Surrogate-model predictions

4H-SiC in P63mc, Cr interstitial paired with Al incorporated on the Si sublattice (Cr_i–Al_Si) | ML-estimated HSE06 | Eb (Al_Si (q = -1) + Cr_i (q = +1) ⇌ (Al_Si–Cr_i) (q = 0), positive = bound): 0.85 eV
alpha-GaN, B incorporated on the Ga sublattice paired with As incorporated on the Ga sublattice (BGa–AsGa) | surrogate HSE06 | Eb (neutral pair from neutral constituents, positive = bound): 0.49 eV
rhombohedral LaAlO3, Ni interstitial paired with Ga incorporated on the La sublattice (Ni_i–Ga_La) | estimated HSE06 | Eb (EF = Ev + Eg/2, positive = bound): 1.03 eV
rock-salt MgO, vanadium interstitial paired with Zn incorporated on the Mg sublattice | estimated HSE06 | Eb (EF = Ev + Eg/2, positive = bound): 0.44 eV
h-BN, F interstitial paired with Sn incorporated on the B sublattice (F_i–Sn_B) | ML-HSE06 | Eb (neutral pair from neutral constituents, positive = bound): 4.98 eV
corundum (Al2O3), Co interstitial paired with Ti incorporated on the Al sublattice (Co_i–Ti_Al) | ML-HSE06 | Eb (n-type limit, EF = Ec, positive = bound): 0.61 eV
ordered Hf0.5Zr0.5O2 in Pc, La incorporated on the Zr sublattice paired with Ge incorporated on the Hf sublattice (LaZr–GeHf), an ordered alloy | surrogate HSE06 | Eb (Ge_Hf (q = 0) + La_Zr (q = 0) ⇌ (Ge_Hf–La_Zr) (q = 0), positive = bound): 0.69 eV
monoclinic HfO2, H interstitial paired with B incorporated on the Hf sublattice (H_i–B_Hf) | ML-predicted HSE06 | Eb (B_Hf (q = -1) + H_i (q = -1) ⇌ (B_Hf–H_i) (q = -2), positive = bound): 1.16 eV
2H-WSe2 in P63/mmc, interstitial Cu next to interstitial Li | surrogate HSE06 | Eb (neutral pair from neutral constituents, positive = bound): 0.19 eV
wurtzite AlN in P63mc, Si on Al's site next to Sr on Al's site | surrogate HSE06 | Eb (Si_Al (q = +1) + Sr_Al (q = -1) ⇌ (Si_Al–Sr_Al) (q = 0), positive = bound): 0.74 eV
baddeleyite (ZrO2), W incorporated on the Zr sublattice paired with In incorporated on the Zr sublattice (WZr–InZr) | ML-estimated HSE06 | Eb (neutral pair from neutral constituents, positive = bound): 3.26 eV
zinc-blende InP, Ti incorporated on the In sublattice paired with Cd incorporated on the In sublattice (TiIn–CdIn) | ML-HSE06 | Eb (p-type limit, EF = Ev, positive = bound): 0.34 eV
zinc-blende AlAs in F-43m, Na on Al's site next to a vacancy of As | ML-estimated HSE06 | Eb (Na_Al (q = -2) + v_As (q = +1) ⇌ (Na_Al–v_As) (q = -1), positive = bound): 1.98 eV
CuAu-I ordered In0.5Ga0.5As, H interstitial paired with Na incorporated on the Ga sublattice (H_i–Na_Ga), an ordered alloy | ML-estimated HSE06 | Eb (neutral pair from neutral constituents, positive = bound): 1.48 eV
wurtzite ZnO in P63mc, Sn incorporated on the Zn sublattice paired with Ni incorporated on the Zn sublattice (SnZn–NiZn) | surrogate HSE06 | Eb (Ni_Zn (q = 0) + Sn_Zn (q = +1) ⇌ (Ni_Zn–Sn_Zn) (q = +1), positive = bound): 0.08 eV
bixbyite In2O3 in Ia-3, N interstitial paired with Ga incorporated on the In sublattice (N_i–Ga_In) | ML-estimated HSE06 | Eb (Ga_In (q = 0) + N_i (q = +3) ⇌ (Ga_In–N_i) (q = +3), positive = bound): 0.84 eV
2H-WS2, W vacancy defect paired with La incorporated on the W sublattice (VW–LaW) | estimated HSE06 | Eb (La_W (q = -1) + v_W (q = -1) ⇌ (La_W–v_W) (q = -2), positive = bound): 1.62 eV
tetragonal rutile SnO2, Y incorporated on the Sn sublattice paired with Sb incorporated on the Sn sublattice (YSn–SbSn) | surrogate HSE06 | Eb (Sb_Sn (q = +1) + Y_Sn (q = -1) ⇌ (Sb_Sn–Y_Sn) (q = 0), positive = bound): 0.57 eV
β-Si3N4, K interstitial paired with a H interstitial (K_i–H_i) | estimated HSE06 | Eb (H_i (q = -1) + K_i (q = +1) ⇌ (H_i–K_i) (q = 0), positive = bound): 1.24 eV
zinc-blende GaAs, S incorporated on the As sublattice paired with Mo incorporated on the Ga sublattice (SAs–MoGa) | ML-HSE06 | Eb (Mo_Ga (q = +1) + S_As (q = +1) ⇌ (Mo_Ga–S_As) (q = +2), positive = bound): -0.08 eV
alpha-Ge, N interstitial paired with a substitutional Si impurity (N_i–Si_Ge) | ML-HSE06 | Eb (n-type limit, EF = Ec, positive = bound): 0.54 eV
Si2N2O in Cmc21, P incorporated on the N sublattice paired with Li incorporated on the Si sublattice (PN–LiSi) | ML-estimated HSE06 | Eb (Li_Si (q = -1) + P_N (q = 0) ⇌ (Li_Si–P_N) (q = -1), positive = bound): 2.76 eV
alpha-SnO in P4/nmm, O vacancy defect paired with As incorporated on the Sn sublattice (VO–AsSn) | estimated HSE06 | Eb (As_Sn (q = +1) + v_O (q = 0) ⇌ (As_Sn–v_O) (q = +1), positive = bound): 0.58 eV
molybdenite (MoS2) in P63/mmc, I incorporated on the S sublattice paired with Br incorporated on the S sublattice (IS–BrS) | surrogate HSE06 | Eb (Br_S (q = +1) + I_S (q = +1) ⇌ (Br_S–I_S) (q = +2), positive = bound): -0.38 eV